Compound; Symmetry; Method; Remark; Result
BaTl₂Sn₃F₁₆; F-43m, No. 216; ML-DFT (r2SCAN); -; formation energy -2.85 eV/atom
rhombohedral NaYS₂(0001)/tetragonal Sr₂TiO₄(110) junction; -; ML-r²SCAN+rVV10; this method failed a lab check; work of separation 0.53 J/m²